Estimated by a model fitted to DFT

* monoclinic HfO2, extra Na atom between lattice sites directly beside Cd substituting for Hf: ML-predicted HSE06 binding energy of the 0 complex 0.72 eV
* monoclinic ZrO2, Be on the Zr sublattice and a single O interstitial side by side: surrogate HSE06 binding energy (positive if they attract) (Be_Zr(-2) + O_i(-2) → Be_Zr–O_i(-4)) -0.22 eV
* 3C-SiC, S atom occupying a C site beside S on the C site: ML-estimated HSE06 binding energy (positive if they attract) (S_C(+2) + S_C(+2) → S_C–S_C(+4)) -1.85 eV